Within ML-r²SCAN+U, RbSbNpCl6 (P42nm) is found to have a predicted bandgap energy of 1.75 eV.